Estimated by a model fitted to DFT

ZnO, interstitial B (B$_{i}$) diffusion, q = +1; ML-estimated HSE06 hybrid DFT; migration barrier: 1.17 eV
InGaZnO4 in P2/m, S migration by the interstitial mechanism, ordered crystalline, charge -2; ML-predicted HSE06 hybrid DFT; migration barrier: 1.15 eV
TiO2 in I41/amd, Au migration by the interstitial mechanism, anatase, charge -1; ML-r2SCAN meta-GGA; migration barrier: 0.99 eV
LaAlO$_{3}$ in R$\bar{3}$c, #167, interstitial Fe (Fe$_{i}$) diffusion, rhombohedral, q = 0; ML-predicted r2SCAN meta-GGA; migration barrier: 1.33 eV
ZrO$_{2}$ in P2$_{1}$/c, #14, interstitial N (N$_{i}$) diffusion, monoclinic, q = +5; ML-predicted r2SCAN meta-GGA; migration barrier: 1.59 eV
Si, interstitial Mg (Mg$_{i}$) diffusion, q = 0; ML-predicted r2SCAN meta-GGA; migration barrier: 1.2 eV
Au in Fm-3m, In migration by the vacancy mechanism, fcc, on Au's site, paired with a vacancy of Au; ML-estimated r2SCAN meta-GGA; migration barrier: 0.86 eV
CoSi$_{2}$ in Fm$\bar{3}$m, #225, Al–vacancy pair moving on the Si sublattice, fluorite-type; surrogate r2SCAN meta-GGA; migration barrier: 1.95 eV
Si$_{3}$N$_{4}$ in P6$_{3}$/m, #176, interstitial S (S$_{i}$) diffusion, β-phase, q = +2; ML-estimated r2SCAN meta-GGA; migration barrier: 0.58 eV
La$_{2}$O$_{3}$ in P$\bar{3}$m1, #164, C–vacancy pair moving on the La sublattice, hexagonal, q = -2; ML-r2SCAN meta-GGA; migration barrier: 2.03 eV
LiTaO$_{3}$ in R3c, #161, interstitial Pd (Pd$_{i}$) diffusion, rhombohedral, q = 0; estimated HSE06 hybrid DFT; migration barrier: 0.8 eV
SiC in F-43m, Ni migration by the interstitial mechanism, 3C, charge +1; estimated r2SCAN meta-GGA; migration barrier: 1.66 eV
GaP, B–vacancy pair moving on the Ga sublattice, q = -3; ML-predicted r2SCAN meta-GGA; migration barrier: 2.35 eV